These calculated values have been blurred a little, so none is exact

Within approximate HSE06, C at a site normally held by O with C occupying one Al site as its nearest neighbour in corundum (Al2O3) (remark: the host may rearrange around C_Al–C_O(+7); C_Al–C_O(+7) may not be converged; C_O(+6) may not be converged; a level of C_Al–C_O may be missing) is found to have an energy released by the reaction C_Al(+1) + C_O(+6) → C_Al–C_O(+7) of 0.9 eV.
Ga on Si's site next to N on O's site in α-quartz SiO2 [P3221] was studied in approximate HSE06, where its fixed-charge binding energy for Ga_Si(0) + N_O(+1) → Ga_Si–N_O(+1) equals 2.17 eV.
Sr at a Hf site beside Ba substituting for Hf in monoclinic HfO2 was studied in approximate HSE06, where its binding energy (attraction positive) for Ba_Hf(-2) + Sr_Hf(-2) → Ba_Hf–Sr_Hf(-4) equals -0.04 eV.
The nearest-neighbour configuration of one Sb atom in place of a host Si atom and the N_Si substitutional defect in diamond cubic Si [Fd-3m] was studied in approximate HSE06, where its binding energy when E_F lies at mid-gap equals 1.11 eV.